Mo (100) [Im-3m]/GeSe (001) [Pnma] interface; ML-r2SCAN+rVV10 (remark: this method failed a lab check); work of interfacial separation: 2.96 J/m²
HfO2 (100) [P4_2/nmc]/YScO3 (110) [Pnma] interface; ML-r2SCAN+rVV10 (remark: this method failed a lab check); work of interfacial separation: 2.87 J/m²
OsSb2 (010) [Pnnm]/CdSe (110) [F-43m] interface; ML-r2SCAN+rVV10 (remark: this method failed a lab check); work of interfacial separation: 0.79 J/m²
NdPdBi (100) [F-43m]/CaMg2Bi2 (0001) [P-3m1] interface; ML-r2SCAN+rVV10 (remark: this method failed a lab check); work of interfacial separation: 1.26 J/m²
CdS (0001)A [P6_3mc]/UO2F2 (0001) [R-3m] interface; ML-r2SCAN+rVV10 (remark: this method failed a lab check); work of interfacial separation: 0.34 J/m²
Fm-3m ScN(100) on P-3m1 Sm2O2S(0001); ML-r2SCAN+rVV10 (remark: this method failed a lab check); work of interfacial separation: 1.13 J/m²
FeNi (001) [P4/mmm]/BaZrO3 (100) [Pm-3m] interface; ML-r2SCAN+rVV10 (remark: this method failed a lab check); work of interfacial separation: 1.88 J/m²
Pm-3m BaZrO3(110) on Fd-3m C(110); ML-r2SCAN+rVV10 (remark: this method failed a lab check); work of interfacial separation: 1.93 J/m²
Fm-3m TiC(100) on Pnma MoO3(100); ML-r2SCAN+rVV10 (remark: this method failed a lab check); work of interfacial separation: 0.67 J/m²
P42/mnm RuO2(110) on Fm-3m LiH(100); ML-r2SCAN+rVV10 (remark: this method failed a lab check); work of interfacial separation: 1.36 J/m²
C2/c NdB3O6(10-1) on C2/m Ga2O3(100); ML-r2SCAN+rVV10 (remark: this method failed a lab check); work of interfacial separation: 0.66 J/m²
YP (100) [Fm-3m]/InGa3N4 (010) [Cm] [wurtzite (11-20)] interface; ML-r2SCAN+rVV10 (remark: this method failed a lab check); work of interfacial separation: 1.35 J/m²
SiC (100) [F-43m]/Ca4Al6O13 (100) [I-43m] interface; ML-r2SCAN+rVV10 (remark: this method failed a lab check); work of interfacial separation: 2.03 J/m²
Zr (0001) [P6_3/mmc]/MgF2 (101) [P4_2/mnm] interface; ML-r2SCAN+rVV10 (remark: this method failed a lab check); work of interfacial separation: 1.13 J/m²
CuAl (001) [C2/m]/CuS2 (100) [Pa-3] interface; ML-r2SCAN+rVV10 (remark: this method failed a lab check); work of interfacial separation: 2.03 J/m²
Pd (111) [Fm-3m]/AlTaO4 (010) [Pbcn] interface; ML-r2SCAN+rVV10 (remark: this method failed a lab check); work of interfacial separation: 1.32 J/m²
SiC (110) [F-43m]/PtSe2 (0001) [P-3m1] interface; ML-r2SCAN+rVV10 (remark: this method failed a lab check); work of interfacial separation: 0.70 J/m²
Na2S (110) [Fm-3m]/SiO2 (10-11) [P3_221] interface, coincidence cell 2; ML-r2SCAN+rVV10 (remark: this method failed a lab check); work of interfacial separation: 1.79 J/m²
CdS (10-10) [P6_3mc]/CaGe2O5 (100) [P-1] interface; ML-r2SCAN+rVV10 (remark: this method failed a lab check); work of interfacial separation: 0.70 J/m²
I4/mmm KAgO(110) on R-3m RbPrSe2(10-11), fit 2; ML-r2SCAN+rVV10 (remark: this method failed a lab check); work of interfacial separation: 0.32 J/m²
CoPt (100) [P4/mmm]/Ge (110) [Fd-3m] interface; ML-r2SCAN+rVV10 (remark: this method failed a lab check); work of interfacial separation: 3.46 J/m²
WC (11-20) [P-6m2]/AlInN2 (010) [Pmc2_1] [wurtzite (10-10)] interface; ML-r2SCAN+rVV10 (remark: this method failed a lab check); work of interfacial separation: 2.88 J/m²
SiGe (110) [F-43m]/VS4 (11-1) [C2/c] interface; ML-r2SCAN+rVV10 (remark: this method failed a lab check); work of interfacial separation: 0.93 J/m²
PdSi (111) [Pnma]/PtSi (011) [Pnma] interface; ML-r2SCAN+rVV10 (remark: this method failed a lab check); work of interfacial separation: 2.60 J/m²
Pnma PbBr2(100) on I4/mcm FeSn2(110); ML-r2SCAN+rVV10 (remark: this method failed a lab check); work of interfacial separation: 0.62 J/m²
Gd2BiO2 (103) [I4/mmm]/CaSnO3 (10-14) [R-3] interface; ML-r2SCAN+rVV10 (remark: this method failed a lab check); work of interfacial separation: 1.56 J/m²
RuO2 (110) [P4_2/mnm]/TiN (100) [Fm-3m] interface; ML-r2SCAN+rVV10 (remark: this method failed a lab check); work of interfacial separation: 2.54 J/m²
TmAu (110) [Pm-3m]/K2S (111) [Fm-3m] interface; ML-r2SCAN+rVV10 (remark: this method failed a lab check); work of interfacial separation: 0.56 J/m²
Sr2In2O5 (100) [Ima2]/La2O3 (110) [Ia-3] interface; ML-r2SCAN+rVV10 (remark: this method failed a lab check); work of interfacial separation: 2.04 J/m²
Ca2PI (0001) [R-3m]/Te2O5 (001) [P2_1] interface; ML-r2SCAN+rVV10 (remark: this method failed a lab check); work of interfacial separation: 0.43 J/m²
Nb2AlC (0001) [P6_3/mmc]/Ta5N6 (0001) [P6_3/mcm] interface; ML-r2SCAN+rVV10 (remark: this method failed a lab check); work of interfacial separation: 3.74 J/m²
SrF2 (110) [Fm-3m]/Ni2Si (001) [Pnma] interface; ML-r2SCAN+rVV10 (remark: this method failed a lab check); work of interfacial separation: 0.87 J/m²